Machine-learning estimates, not calculations

When a WSi2 (001)/NiO (100) junction is calculated with ML-predicted r²SCAN+rVV10 (remark: this method failed a lab check: work of separation), the W_sep is 1.4 J/m². When a Zr5Al3C (10-10)/YB6 (110) junction is calculated with ML-predicted r²SCAN+rVV10, the W_sep is 3.36 J/m². When a Pm (0001)/K2SO4 (100) junction is calculated with ML-predicted r²SCAN+rVV10 (remark: this method failed a lab check: work of separation), the W_sep is 0.6 J/m². When a Mn2Au (001)/Pt2Si3 (10-10) junction is calculated with ML-predicted r²SCAN+rVV10, the W_sep is 3.07 J/m². We ran ML-predicted r²SCAN+rVV10 on Pm-3m TmAu(110) on Fm-3m Na2Te(111) (remark: this method failed a lab check: work of separation) and found that its W_sep is 0.65 J/m². We ran ML-predicted r²SCAN+rVV10 on a ScB12 (111)/Co2FeSi (111) junction and found that its W_sep is 5.62 J/m². We ran ML-predicted r²SCAN+rVV10 on a hexagonal C (0001)/CoSi2 (110) junction and found that its W_sep is 0.35 J/m². We ran ML-predicted r²SCAN+rVV10 on a FeRh (111)/Hf (0001) junction and found that its W_sep is 4.14 J/m². When a Co2Si (001)/As2SO6 (001) junction is calculated with ML-predicted r²SCAN+rVV10 (remark: this method failed a lab check: work of separation), the W_sep is 0.89 J/m². We ran ML-predicted r²SCAN+rVV10 on a GdTaO4 (001)/TmN (100) junction and found that its W_sep is 1.17 J/m². We ran ML-predicted r²SCAN+rVV10 on a Cr (100)/KBr (100) junction (remark: this method failed a lab check: work of separation) and found that its W_sep is 0.34 J/m². We ran ML-predicted r²SCAN+rVV10 on I41/amd Zr9S2(001) on Fm-3m YPo(100) and found that its W_sep is 1.78 J/m². We ran ML-predicted r²SCAN+rVV10 on a CeO2 (111)/ScVO4 (101) junction and found that its W_sep is 1.22 J/m². When an Os (0001)/Si2N2O (110) junction is calculated with ML-predicted r²SCAN+rVV10 (remark: this method failed a lab check: work of separation), the W_sep is 2.38 J/m². We ran ML-predicted r²SCAN+rVV10 on a Nb3S4 (10-10)/MgCN2 (01-12) junction (remark: this method failed a lab check: work of separation) and found that its W_sep is 0.86 J/m². When P63/mmc Re(0001) on Pm-3m TlCl(100) is calculated with ML-predicted r²SCAN+rVV10 (remark: this method failed a lab check: work of separation), the W_sep is 0.54 J/m². We ran ML-predicted r²SCAN+rVV10 on a Nb3Sn (110)/BaAgP (10-10) junction (remark: this method failed a lab check: work of separation) and found that its W_sep is 2.22 J/m². When a Sr2Ru3O10 (10-1)/Co2MnGe (100) junction is calculated with ML-predicted r²SCAN+rVV10, the W_sep is 3.82 J/m². When Fm-3m NiSi2(111) on R-3m ScAlCO(01-12) is calculated with ML-predicted r²SCAN+rVV10 (remark: this method failed a lab check: work of separation), the W_sep is 1.18 J/m². We ran ML-predicted r²SCAN+rVV10 on Immm Ti3B4(001) on Pnma Nb2C(100) and found that its W_sep is 4.13 J/m². When a VN (100)/AgCl (100) junction is calculated with ML-predicted r²SCAN+rVV10 (remark: this method failed a lab check: work of separation), the W_sep is 0.75 J/m². When a SrSn2As2 (0001)/NbTe2 (10-1) junction is calculated with ML-predicted r²SCAN+rVV10, the W_sep is 0.33 J/m². When a FeNi3 (100)/Ba2ZnBi2 (010) junction is calculated with ML-predicted r²SCAN+rVV10 (remark: this method failed a lab check: work of separation), the W_sep is 1.69 J/m². When a RbLaS2 (10-14)/AlInN2 (100) [wurtzite (11-20)] junction is calculated with ML-predicted r²SCAN+rVV10, the W_sep is 0.81 J/m².